Predictions of a model fitted to DFT for known or invented materials (not calculations).

ML-r2SCAN meta-GGA gives TlAl3Sn2F18 (P-3m1) a predicted least direct gap of 5.48 eV.
ML-HSE06 hybrid DFT gives Sr5U4V2P2O24 (Imma) a predicted least direct gap of 2.38 eV.
ML-HSE06 hybrid DFT predicts that HfTe3Pb5Se8O9 (P21/c) has a predicted least direct gap of 1.92 eV.
ML-r²SCAN+U gives Na2Gd4Cr3Sb2O18 (Imma) a predicted least direct gap of 0.52 eV.
ML-r²SCAN+U gives CuV3(TaO4)4 (Pm) a predicted least direct gap of 0.56 eV.
ML-HSE06 hybrid DFT gives Ti3WCr2O12 (R-3c) a predicted least direct gap of 2.79 eV.
ML-r²SCAN+U predicts that La2W3O12 (Pbcn) has a predicted least direct gap of 5.23 eV.
ML-r²SCAN+rVV10 gives Sn3OSe2 (Pnma) a predicted least direct gap of 1.02 eV.
ML-r²SCAN+rVV10 predicts that Si10H7F3N2O2S (P-1) has a predicted least direct gap of 2.77 eV.
ML-r²SCAN+rVV10 gives Cs2ThCl8 (C2/m) a predicted least direct gap of 3.24 eV.
ML-HSE06 hybrid DFT gives MgSc2MnO6 (P1) a predicted least direct gap of 3.89 eV.
ML-r²SCAN+U predicts that NaZn(SeO4)F (C2/c) has a predicted least direct gap of 3.94 eV.
ML-HSE06 hybrid DFT gives RbAsF6 (R-3) a predicted least direct gap of 8.33 eV.
ML-HSE06 hybrid DFT predicts that Li2NaI3 (Cmc21) has a predicted least direct gap of 5.29 eV.
ML-r²SCAN+rVV10 gives Na4Bi3AsS8 (C2/c) a predicted least direct gap of 1.69 eV.
ML-HSE06 hybrid DFT gives Rb7SbTe2 (Cmc21) a predicted least direct gap of 1.10 eV.